Neural-network predictions.

Crystal	Space group	System	Functional	Remark	Result
monoclinic TaTi4Mo	C2/m	-	ML-r²SCAN	-	bulk modulus 143 GPa
monoclinic Mg2InO4	Cm	-	ML-r²SCAN	-	predicted band gap 1.5 eV
a-Se44Ge39Te17	-	-	ML-r2SCAN+rVV10	a learned potential made the glass	Young's modulus 22 GPa
lutetium diboride/Ga2AsSb(001) interface	-	-	ML-r²SCAN	-	interface energy 0.9 J/m²
Al0.125Ga0.875As0.8125P0.1875/Si0.25Ge0.75 heterojunction, pseudomorphic on GaP(001)	-	-	ML-HSE06 + spin-orbit coupling	this method failed a lab check	hole barrier from the first layer into the second -0.5 eV
a-SiO2-Al2O3-ZnO-La2O3 (18.4 mol% Al2O3, 13.5 mol% ZnO and 4.3 mol% La2O3, balance SiO2)	-	-	ML-r2SCAN with HSE06's shift	a learned potential made the glass; this method failed a lab check	predicted Tauc gap 6.2 eV
Lu4TiSn3O14	R-3m	-	ML-HSE	-	predicted band gap 4.6 eV
2L-TaNi2Se3	-	-	ML-r2SCAN+rVV10	this method failed a lab check	work of separation 0.34 J/m²
Ca0.5Pb0.5GeO3/Ba0.5Ca0.5TiO3 heterojunction, pseudomorphic on SrTiO3(001)	-	-	an ML model of a dielectric-dependent hybrid + spin-orbit coupling	this method failed a lab check	electron barrier from the first layer into the second 1.1 eV
monoclinic SrRh2Se4	P21/m	-	ML-r²SCAN	-	formation energy -1.0 eV/atom
monoclinic La6Zr3N10	Pc	-	ML-r²SCAN	-	bulk modulus 130 GPa
trigonal Tb2MgO2Br4	P-3m1	-	ML-r2SCAN+D4	4f levels left out	predicted band gap 4.3 eV
rhombohedral Ti3O	R-3c	-	ML-r²SCAN	-	resistivity at 300 K 60 μΩ cm
(010) orthorhombic Ca2SnO4 surface	Pmc21	-	ML-r²SCAN	-	surface energy 1.2 J/m2
tetragonal Zr4Ag5	I4/mmm	-	ML-r²SCAN	-	formation energy -0.1 eV/atom
(10-10) hexagonal Re2GaC surface	P63/mmc	-	ML-r²SCAN	-	adsorption energy of O by r2SCAN -0.7 eV
a-S62Ge34Te4	-	-	ML-r2SCAN+rVV10	a learned potential made the glass	density 2.9 g/cm³
(2-1-12) trigonal Ca9As2O6 surface	P-31m	-	ML-r²SCAN	-	ionization potential 2.6 eV
orthorhombic ordered SrGe0.5Si1.5	Imm2	-	ML-r²SCAN	-	bulk modulus 57 GPa
K0.5Ag0.5TaO3/K0.5Ag0.5Ta0.25Nb0.75O3 on AgNbO3(001)	-	-	an ML model of a dielectric-dependent hybrid + spin-orbit coupling	this method failed a lab check	hole barrier from the first layer into the second -0.1 eV
zinc(0001)/V-terminated 211 MAX-type vanadium aluminum carbide (0001) stack	-	-	ML-r2SCAN+rVV10	this method failed a lab check	work of separation 3.5 J/m²
triclinic Rb2Ag2HfTe4	P-1	-	ML-r2SCAN+rVV10	-	hole mass 0.7 m_e
Sr2Gd2NiMnO8	Cm	-	ML-r2SCAN+U	-	formation energy -2.9 eV/atom
hafnium monosilicide/zinc oxide (0001) interface	-	-	ML-r2SCAN with HSE06 band edges	this method failed a lab check	electron barrier -0.9 eV
trigonal AgHg2PaBr6	P-3m1	-	ML-r2SCAN+rVV10	-	hole mass 1.6 m_e
Cs2Ti4Ir2O7	Cm	-	ML-r²SCAN	-	bulk modulus 76 GPa
orthorhombic BaAl2Te4	Cccm	point defect v_{Te}^{0}, tellurium-rich environment	ML-r2SCAN+rVV10	-	formation energy 3.0 eV
interface between Pd3Y and zirconia	-	-	ML-r²SCAN	a learned potential made the glass; this method failed a lab check	effective work function 4.2 eV
monoclinic Bi4O3(AuO3)2	P21/c	T/K = 300	ML-r²SCAN	-	isotopically pure lattice thermal conductivity 1.6 W/(m K)
Al0.8Si0.2O0.97N0.42/ML tungsten disulfide interface	-	-	ML-r2SCAN with hybrid band edges	a learned potential made the glass; this method failed a lab check	electron barrier 1.7 eV
(001) orthorhombic HfZrRu surface	Pnma	-	ML-r²SCAN	-	adsorption energy of F by r2SCAN -3.0 eV
monolayer BiOCl on Ni(100)	-	-	ML-r2SCAN+rVV10	-	unrelaxed work of separation 0.7 J/m²